compound; functional; remark; density [g/cm³]
(Al2O3)0.375(HfO2)0.529(Ta2O5)0.096 glass; ML-r2SCAN+rVV10; a learned potential made the glass; 6.62
(Y2O3)0.254(HfO2)0.462(La2O3)0.162(Al2O3)0.123 glass; ML-r2SCAN+rVV10; a learned potential made the glass; 6.48